Formula; Symmetry; Theory; Interband ε2 (1 eV)
V3Cr2Au; No. 123; ML-r2SCAN; 33